Machine-learning estimates, not calculations

ML-r2SCAN+rVV10 predicts that the interface between Cu3Au(111) and Nb2C(0001) (anti-CdI2 type) (remark: this method has passed no lab check, and failed one on pairs that react) has a work of separation of 4.1 J/m².